Rough figures, taken from calculations and perturbed at random

zinc blende ZnS (space group No. 216), zirconium interstitial migration, +2 charge state by approximate r2SCAN => migration energy (Em) for three-dimensional transport 0.91 eV
monoclinic hafnium(IV) oxide (space group No. 14), N_i-N_i by approximate HSE06 (remark: N_i can rearrange into a lower defect) => binding energy of the complex (positive = bound) for (N_i–N_i)^2- from N_i^- + N_i^- 1.45 eV